# Estimates from a network trained on simulations for real and hypothetical materials (not simulated directly)

ML-r2SCAN+U gives K3CuO2 (space group Pnnm) (remark: without LO-TO splitting) a top zone-centre optical mode of 647 cm^-1. ML-DFT-r2SCAN predicts that Sc2AgHgO4 (space group P-6m2) (remark: without LO-TO splitting) has a top zone-centre optical mode of 665 cm^-1. ML-DFT-r2SCAN predicts that Pb2BaTeO6 (space group P321) (remark: without LO-TO splitting) has a top zone-centre optical mode of 690 cm^-1. ML-DFT-HSE06 gives HfTaN3 (space group R-3) (remark: without LO-TO splitting) a top zone-centre optical mode of 832 cm^-1. ML-DFT-r2SCAN predicts that Pd2OF2 (space group I4_1/amd) (remark: without LO-TO splitting) has a top zone-centre optical mode of 659 cm^-1. ML-r2SCAN+rVV10 predicts that Ti4Ag4PdSe14 (space group I4/mmm) (remark: without LO-TO splitting) has a top zone-centre optical mode of 310 cm^-1. ML-DFT-r2SCAN gives La3Os2C10 (space group C2/m) (remark: without LO-TO splitting) a top zone-centre optical mode of 1812 cm^-1. ML-r2SCAN+rVV10 gives VF5 (space group P2_12_12_1) (remark: without LO-TO splitting) a top zone-centre optical mode of 853 cm^-1. ML-r2SCAN+U gives MnIn2PuO8 (space group Cmmm) (remark: without LO-TO splitting) a top zone-centre optical mode of 746 cm^-1. ML-DFT-r2SCAN gives Fe2In (space group Pnma) (remark: without LO-TO splitting) a top zone-centre optical mode of 262 cm^-1. ML-DFT-r2SCAN predicts that Ca3V3O8 (space group P-3m1) (remark: without LO-TO splitting) has a top zone-centre optical mode of 733 cm^-1. ML-DFT-r2SCAN gives Ce2Si29S4 (space group Pnma) (remark: without LO-TO splitting) a top zone-centre optical mode of 530 cm^-1.